Learned estimates of DFT results for real and hypothetical materials (not first-principles results)

## AcAl(BO3)2 (I4/m)
ML-DFT-r2SCAN results
hole mass: 2.18 m_e

## C18H42B20 (P1)
ML-r²SCAN+rVV10 results
hole mass: 13.7 m_e

## Nd3ScO6 (R-3)
ML-DFT-r2SCAN results
hole mass: 5.2 m_e

## ZnHfN2 (P3m1)
an ML model of a calculation of effective masses (r²SCAN on HSE06's structure, without spin-orbit coupling) results
mean hole mass: 0.65 mₑ

## AuSiAs (P21)
ML-DFT-r2SCAN results
hole mass: 0.272 m_e

## C15H10Br2O (P-1)
ML-r²SCAN+rVV10 results
hole mass: 6.9 m_e

## C34H30O8 (P-1)
ML-r²SCAN+rVV10 results
hole mass: 8.8 m_e

## Tl2YGaCl6 (R-3)
ML-r²SCAN+rVV10 results
hole mass: 1.29 m_e

## RbKCd2Sb2 (P-3m1)
ML-r²SCAN+rVV10 results
hole mass: 0.304 m_e

## BaCoO3 (Cmcm)
ML-DFT-r2SCAN results
hole mass: 5.6 m_e

## Ba7Ir(GaO3)6 (R-3)
ML-DFT-r2SCAN results
hole mass: 17.0 m_e

## SmV2O6(IO3) (Pbcm)
ML-DFT-r2SCAN results
hole mass: 5.3 m_e

## Ba3Y3TaSi2O14 (P321), carriers: holes
ML-HSE06 with spin-orbit coupling where it matters, averaged at 300 K, over all directions results
mean hole mass in HSE06: 4.7 mₑ

## K2ZnSn2MoSe2O6 (P3)
ML-r²SCAN+rVV10 results
hole mass: 2.44 m_e

## K2Ni3O4 (Fddd)
ML-DFT-r2SCAN results
hole mass: 3.3 m_e

## K2Mn3Ge2S8 (Aea2)
ML-r²SCAN+rVV10 results
hole mass: 7.0 m_e

## Ra3HfZr2N6 (Cmce)
ML-r²SCAN+rVV10 results
hole mass: 1.00 m_e

## ordered Ga0.5Al1.5Te3 (P2_1)
ML-r²SCAN+rVV10 results
hole mass: 0.90 m_e

## Ca2ZrFe2Rh2O10 (R3)
ML-DFT-r2SCAN results
hole mass: 6.4 m_e

## ScSSe (P21/c)
ML-DFT-r2SCAN results
hole mass: 0.36 m_e

## Al3GaH20O16 (P-1)
ML-DFT-r2SCAN results
hole mass: 18.1 m_e

## Mo3SeCl3F4 (P3m1)
ML-r²SCAN+rVV10 results
hole mass: 8.3 m_e

## InPdF5 (P-1)
ML-DFT-r2SCAN results
hole mass: 4.8 m_e

## LaRhCl6 (Fm-3m)
ML-DFT-r2SCAN results
hole mass: 4.8 m_e